Estimates for ideal, clean interfaces

ML-predicted r2SCAN+rVV10 run on 413 MAX phase AlTi₄N₃(0001)/tetragonal Ba₂TiSi₂O₈(110) interface (remark: this method failed a lab check: work of separation) finished: work of separation = 2.24 J/m^2
ML-predicted r2SCAN+rVV10 run on Pm-3m ZrRu(111) on Cmcm NiB(111) finished: work of separation = 4.29 J/m^2
ML-predicted r2SCAN+rVV10 run on P21/m TaS3(10-1) on R-3m YOF(01-12) (remark: this method failed a lab check: work of separation) finished: work of separation = 0.32 J/m^2
ML-predicted r2SCAN+rVV10 run on YAlO₃(001) with an Au(001) overlayer (remark: this method failed a lab check: a work of adhesion's change between two substrates) finished: work of separation = 1.02 J/m^2
ML-predicted r2SCAN+rVV10 run on P-3m1 MgAl2C2(10-11) on F-43m InSb(100) finished: work of separation = 0.92 J/m^2
ML-predicted r2SCAN+rVV10 run on tetragonal Ba₂CaWO₆(110)/tetragonal AgGaS₂(101) interface finished: work of separation = 1.08 J/m^2
ML-predicted r2SCAN+rVV10 run on tetragonal PdHg(110)/orthorhombic CrB(021) interface finished: work of separation = 3.07 J/m^2
ML-predicted r2SCAN+rVV10 run on P63/mmc Ti(10-10) on R-3m GaGeTe(0001) (remark: this method failed a lab check: work of separation) finished: work of separation = 1.82 J/m^2
ML-predicted r2SCAN+rVV10 run on orthorhombic Ta₅B₆(010)/cubic GaN(100) interface (remark: this method failed a lab check: work of separation) finished: work of separation = 5.38 J/m^2
ML-predicted r2SCAN+rVV10 run on hexagonal Zr₅Ge₃(10-10)/mullite-type Bi₂Al₄O₉(010) interface (remark: this method failed a lab check: work of separation) finished: work of separation = 2.7 J/m^2
ML-predicted r2SCAN+rVV10 run on cubic LaNi₂(111)/hexagonal Pt₂B(0001) interface finished: work of separation = 3.52 J/m^2
ML-predicted r2SCAN+rVV10 run on cubic Fe(110)/spinel ZnCr₂O₄(100) interface (remark: this method failed a lab check: work of separation) finished: work of separation = 2.52 J/m^2
ML-predicted r2SCAN+rVV10 run on CsCl-type YAg(110)/rhombohedral CaCN₂(01-12) interface (remark: this method failed a lab check: work of separation) finished: work of separation = 0.91 J/m^2
ML-predicted r2SCAN+rVV10 run on hexagonal AlB₂(10-11)/fcc Cu(110) interface finished: work of separation = 2.83 J/m^2
ML-predicted r2SCAN+rVV10 run on orthorhombic IrGe(011)/orthorhombic Rb₂PtS₂(001) interface (remark: this method failed a lab check: work of separation) finished: work of separation = 0.57 J/m^2
ML-predicted r2SCAN+rVV10 run on cubic HfW₂(100)/tetragonal Sr₃Ti₂O₇(001) interface (remark: this method failed a lab check: work of separation) finished: work of separation = 2.09 J/m^2
ML-predicted r2SCAN+rVV10 run on M'-type GdTaO₄(11-1)/cubic KCl(110) interface finished: work of separation = 0.52 J/m^2
ML-predicted r2SCAN+rVV10 run on HfSiO₄(101) with a TiN(001) overlayer (remark: this method failed a lab check: a work of adhesion's change between two substrates) finished: work of separation = 1.31 J/m^2
ML-predicted r2SCAN+rVV10 run on Nb₂C(01−11) with a Sb(0001) overlayer (remark: this method has passed no lab check, and failed one on pairs that react) finished: work of separation = 1.54 J/m^2
ML-predicted r2SCAN+rVV10 run on cubic BeS(111)A/trigonal Sm₂O₂S(0001) interface finished: work of separation = 1.59 J/m^2
ML-predicted r2SCAN+rVV10 run on C2/m CuAl(11-2) on Fm-3m LaP(100) (remark: this method failed a lab check: work of separation) finished: work of separation = 1.47 J/m^2
ML-predicted r2SCAN+rVV10 run on orthorhombic CoGe₂(201)/cubic Si(110) interface (remark: this method failed a lab check: work of separation) finished: work of separation = 2.23 J/m^2
ML-predicted r2SCAN+rVV10 run on hexagonal Nb₂AlC(10-10)/orthorhombic Pd₂B(010) interface finished: work of separation = 3.21 J/m^2
ML-predicted r2SCAN+rVV10 run on hexagonal TiSe(10-10)/CsCl-type HoRh(111) interface finished: work of separation = 2.36 J/m^2
ML-predicted r2SCAN+rVV10 run on orthorhombic V₂B₃(010)/rhombohedral perovskite CsGeI₃(11-20) interface (remark: this method failed a lab check: work of separation) finished: work of separation = 2.04 J/m^2
ML-predicted r2SCAN+rVV10 run on P4/mmm MnIr(101) on R-3m B6O(0001) (remark: this method failed a lab check: work of separation) finished: work of separation = 3.78 J/m^2
ML-predicted r2SCAN+rVV10 run on P63/mmc Ti2GaN(10-10) on P63/mmc V2AlC(10-10) finished: work of separation = 4.54 J/m^2
ML-predicted r2SCAN+rVV10 run on hexagonal LaGa₂(10-12)/cubic Fe₃O₄(100) interface finished: work of separation = 1.72 J/m^2
ML-predicted r2SCAN+rVV10 run on matlockite-type CaHBr(001)/cubic InP(100) interface finished: work of separation = 0.19 J/m^2
ML-predicted r2SCAN+rVV10 run on cubic TiC(100)/tetragonal MnIr(112) interface finished: work of separation = 3.12 J/m^2
ML-predicted r2SCAN+rVV10 run on orthorhombic Ru₄Si₃(001)/tetragonal BaS₃(001) interface (remark: this method failed a lab check: work of separation) finished: work of separation = 1.44 J/m^2
ML-predicted r2SCAN+rVV10 run on tetragonal BaS₃(100)/cubic ZnAl₂O₄(100) interface finished: work of separation = 1.28 J/m^2